trigonal AgCaF₆Rh (space group P312)
functional: ML-HSE
α_e: 10.8 Å³ per formula unit

Na4CuCdAs2 (space group C2/m)
functional: ML-r²SCAN
vibrational contribution to the free energy at 100 K: 18.1 meV/atom

monoclinic ordered Ba₀.₂₅Sr₀.₇₅ZrO₃ (space group Pm), evaluated at temperature T = 300 K
functional: ML-r²SCAN
lattice thermal conductivity at a crystallite size of 100 nm: 2.27 W/(m·K)

monoclinic HfNiP₄Pt₄Zr (space group Pm)
functional: ML-r²SCAN
C66: 58.4 GPa

GaCrMoO6 (space group P42nm)
functional: ML-r2SCAN+U
hydrostatic pressure coefficient of the energy gap: -12 meV/GPa

NaSmTi2O6 (space group Pmc21)
functional: ML-r²SCAN
maximum IR mode intensity: 2472 km/mol

orthorhombic CuSr₃Zn₃ (space group Imm2)
functional: ML-r²SCAN
ε_2^inter(1.5 eV): 15.3

monoclinic La₃SiSn (space group C2/m)
functional: ML-r²SCAN
DOS(E_F): 0.545 per eV per atom

hexagonal Au₄H₁₀Mo₁₅N₂ (space group P-6m2)
functional: ML-HSE
predicted band-gap energy (incl. SOC): 0.01 eV

RaSm4SiGe2O13 (space group P21/m)
functional: ML-r2SCAN shifted to the HSE06 gap
static refractive index n(0): 1.85

NbCoIr2 (space group Amm2)
functional: ML-r²SCAN
formation enthalpy with spin-orbit coupling: -0.46 eV/atom

tetragonal Ir₂LaNi₂ (space group I4/mmm)
functional: ML-r²SCAN
cell volume per atom: 16.7 Å³ per atom